Machine-learning estimates, not calculations

Compound	Space group	System	Functional	Migration barrier [eV]
hexagonal SiC	No. 186	diffusion of interstitial vanadium, 4H, q = -1	ML-estimated r2SCAN	2.71